Machine-learning estimates, not calculations

According to estimated r2SCAN+rVV10, I4/mcm Mo5Ge3(110) on Fm-3m sodium bromide (110) (remark: this method failed a lab check: work of separation) has a separation work of 0.7 J/m^2. At the estimated r2SCAN+rVV10 level, I4/mcm pentatantalum trisilicide (110) on Pmmn Cu3Sn(100) shows a separation work of 3.4 J/m^2. At the estimated r2SCAN+rVV10 level, Cmcm Pd3S(111) on P6/mmm La10Si8O3(10-10) shows a separation work of 3.3 J/m^2. At the estimated r2SCAN+rVV10 level, I41/amd dimolybdenum nitride (001) on Fm-3m lead telluride (100) (remark: this method failed a lab check: work of separation) shows a separation work of 1.3 J/m^2. According to estimated r2SCAN+rVV10, Pm-3m ScAl3(100) on P63/mmc Cd(10-10) has a separation work of 1.6 J/m^2. According to estimated r2SCAN+rVV10, Pm-3m ScPd3(110) on I-4 Zr3Te(110) has a separation work of 4.6 J/m^2. At the estimated r2SCAN+rVV10 level, a strontium(111)/yttrium disilicate (111) (thortveitite structure) stack (remark: this method failed a lab check: a work of adhesion's change between two substrates) shows an ideal work of separation (W_sep) of 0.9 J/m^2. At the estimated r2SCAN+rVV10 level, I4/m Zr5Te4(110) on Immm LiC(112) (remark: this method failed a lab check: work of separation) shows a separation work of 0.8 J/m^2. According to estimated r2SCAN+rVV10, I4/mmm NbPd3(001) on P-6m2 ZrTe(11-20) has a separation work of 2.6 J/m^2. At the estimated r2SCAN+rVV10 level, P6/mmm ytterbium disilicide (11-20) on P4/mmm MnPd(101) shows a separation work of 2.7 J/m^2. According to estimated r2SCAN+rVV10, Cmcm scandium monosilicide (010) on R-3m RbLuSe2(10-14) (remark: this method failed a lab check: work of separation) has a separation work of 0.9 J/m^2. According to estimated r2SCAN+rVV10, P63/mmc thallium indium disulfide (10-12) on I-42d copper aluminum disulfide (110) has a separation work of 0.7 J/m^2.